compound & symmetry & method & predicted band gap with spin-orbit coupling [eV] \\
\hline
Sr2BiZnO6 & Fm-3m & ML-r2SCAN+U & 0.00 \\
Sr3Bi8 & Immm & ML-DFT (r2SCAN) & 0.00 \\
SiI2Br2 & F-43m & ML-hybrid DFT (HSE06) & 3.40 \\
RbNa4H5 & C2/m & ML-hybrid DFT (HSE06) & 4.49 \\